Surrogate-model predictions

We ran ML-estimated r2SCAN+rVV10 on tetrairon nitride (111) (Pm-3m) on cobalt digermanide (110) (Cmce) and found that its work of separation is 3.85 J/m².
We ran ML-estimated r2SCAN+rVV10 on tantalum diarsenide (20-1) (C2/m) on zinc metavanadate (001) (C2/m) (remark: this method failed a lab check: work of separation) and found that its work of separation is 0.72 J/m².
We ran ML-estimated r2SCAN+rVV10 on lanthanum borate (101) (Pnma) on silica(001) (I-42d) and found that its work of separation is 2.35 J/m².
When niobium disilicide (0001) (P6<sub>2</sub>22) on YCu<sub>5</sub>(10-10) (P6/mmm) is calculated with ML-estimated r2SCAN+rVV10, the work of separation is 3.23 J/m².
When Gd<sub>2</sub>BiO<sub>2</sub>(103) (I4/mmm) on PdCu<sub>3</sub>(100) (Pm-3m) is calculated with ML-estimated r2SCAN+rVV10, the work of separation is 1.7 J/m².
When Ba<sub>3</sub>P<sub>4</sub>(100) (Fdd2) on lithium telluride (110) (Fm-3m) is calculated with ML-estimated r2SCAN+rVV10, the work of separation is 0.68 J/m².
We ran ML-estimated r2SCAN+rVV10 on Fm-3m VH2(111) on R-3m Y2C(0001) and found that its work of separation is 2.41 J/m².
When titanium digermanide (001) (Fddd) on potassium chloride (100) (Fm-3m) is calculated with ML-estimated r2SCAN+rVV10 (remark: this method failed a lab check: work of separation), the work of separation is 0.44 J/m².
We ran ML-estimated r2SCAN+rVV10 on bismuth vanadate (010) (C2/c) on LiTa<sub>3</sub>O<sub>8</sub>(110) (C2/c) and found that its work of separation is 0.55 J/m².
We ran ML-estimated r2SCAN+rVV10 on ytterbium disilicide (11-21) (P6/mmm) on Co<sub>2</sub>MnGa(100) (Fm-3m) and found that its work of separation is 3.81 J/m².
When Ir<sub>3</sub>Si<sub>4</sub>(100) (Pnma) on gallium nitride (11-20) (P6<sub>3</sub>mc) is calculated with ML-estimated r2SCAN+rVV10 (remark: this method failed a lab check: work of separation), the work of separation is 2.76 J/m².
When niobium(110) (Im-3m) on calcium pyrotantalate (100) (Fd-3m) is calculated with ML-estimated r2SCAN+rVV10 (remark: this method failed a lab check: work of separation), the work of separation is 1.42 J/m².
We ran ML-estimated r2SCAN+rVV10 on ruthenium diboride (001) (Pmmn) on silver aluminum telluride (110) (I-42d) (remark: this method failed a lab check: work of separation) and found that its work of separation is 1.67 J/m².
When P63/mmc Ru(10-10) on Pm-3m SmRh(110) is calculated with ML-estimated r2SCAN+rVV10, the work of separation is 3.78 J/m².
When nickel monoaluminide (110) deposited on calcium molybdate (001) is calculated with ML-estimated r2SCAN+rVV10 (remark: this method failed a lab check: a work of adhesion's change between two substrates), the work of separation is 0.8 J/m².
We ran ML-estimated r2SCAN+rVV10 on R-3m NaInS2(10-14) on Pm-3m CsHgF3(110) and found that its work of separation is 0.79 J/m².
When YCu<sub>5</sub>(0001) (P6/mmm) on TbHg(111) (Pm-3m) is calculated with ML-estimated r2SCAN+rVV10, the work of separation is 2.74 J/m².
We ran ML-estimated r2SCAN+rVV10 on silver chloride (100) (Fm-3m) on OsAs<sub>2</sub>(101) (Pnnm) and found that its work of separation is 1 J/m².
When ZrIr<sub>3</sub>(100) (Pm-3m) on Ba<sub>3</sub>In<sub>2</sub>O<sub>6</sub>(001) (I4/mmm) is calculated with ML-estimated r2SCAN+rVV10 (remark: this method failed a lab check: work of separation), the work of separation is 1.89 J/m².
When Pm-3m ZrRu(100) on Pm-3m K3OI(100) is calculated with ML-estimated r2SCAN+rVV10 (remark: this method failed a lab check: work of separation), the work of separation is 1.93 J/m².
When CoGa(110) (Pm-3m) on Na<sub>2</sub>HgO<sub>2</sub>(110) (I4/mmm) is calculated with ML-estimated r2SCAN+rVV10 (remark: this method failed a lab check: work of separation), the work of separation is 0.93 J/m².
We ran ML-estimated r2SCAN+rVV10 on Pm-3n Nb3Sn(110) on F-43m ZnS(100) (remark: this method failed a lab check: work of separation) and found that its work of separation is 2.84 J/m².
We ran ML-estimated r2SCAN+rVV10 on germanium dioxide (110) (P4<sub>2</sub>/mnm) on Ba<sub>2</sub>ZnN<sub>2</sub>(110) (I4/mmm) and found that its work of separation is 1.03 J/m².
We ran ML-estimated r2SCAN+rVV10 on TiAlN<sub>2</sub>(001) (P4/mmm) [rock salt (100)] on Sr<sub>3</sub>As<sub>4</sub>(110) (Fdd2) (remark: this method failed a lab check: work of separation) and found that its work of separation is 0.97 J/m².